## Si–Al–O–N glass (23.3 at.% Si, 13.1 at.% Al, 57.8 at.% O and 5.7 at.% N)
ML-r2SCAN results
remark: a learned potential made the glass
static k value: 5.5

## La17.6Nb11Hf5.9O65.6 glass
ML-r2SCAN results
remark: a learned potential made the glass
static k value: 23

## B–Te–O–N glass (28.6 at.% B, 11.1 at.% Te, 50.6 at.% O and 9.6 at.% N)
ML-r2SCAN results
remark: a learned potential made the glass
static k value: 8

## Si–B–Lu–O–N glass (34.2 at.% Si, 5 at.% B, 2.1 at.% Lu, 18.2 at.% O and 40.5 at.% N)
ML-r2SCAN results
remark: a learned potential made the glass
static k value: 7.5

## GeTeSe glass (atomic ratio Ge:Te:Se = 40:19:41)
ML-r2SCAN results
remark: a learned potential made the glass
static k value: 16

## GeTeSe glass (atomic ratio Ge:Te:Se = 57:37:6)
ML-r2SCAN results
remark: a learned potential made the glass
static k value: 29

## Ta–Si–O–N glass (24.1 at.% Ta, 8.5 at.% Si, 47.9 at.% O and 19.6 at.% N)
ML-r2SCAN results
remark: a learned potential made the glass
static k value: 17

## W22.9Lu3.4O73.7 glass
ML-r2SCAN results
remark: a learned potential made the glass
static k value: 10

## B–Mg–Zr–O–N glass (27.3 at.% B, 8.8 at.% Mg, 7.9 at.% Zr, 36.3 at.% O and 19.6 at.% N)
ML-r2SCAN results
remark: a learned potential made the glass
static k value: 9

## Nb27.95Bi0.86O71.18 glass
ML-r2SCAN results
remark: a learned potential made the glass
static k value: 25

## amorphous Sb35Ge8Se24Si33
ML-r2SCAN results
remark: a learned potential made the glass
static k value: 19

## InGeSiTe glass (atomic ratio In:Ge:Si:Te = 7:20:20:53)
ML-r2SCAN results
remark: a learned potential made the glass
static k value: 18

## In19.5Zn16.9Ga6.9O56.6 glass
ML-r2SCAN results
remark: a learned potential made the glass
static k value: 14

## Zn31.8Ga5.6W5.6O57 glass
ML-r2SCAN results
remark: a learned potential made the glass
static k value: 14

## Hf18.4Ta9.7Nb3.1O68.8 glass
ML-r2SCAN results
remark: a learned potential made the glass
static k value: 19

## Zr18.2La9.8Hf5.9Si1O65 glass
ML-r2SCAN results
remark: a learned potential made the glass
static k value: 23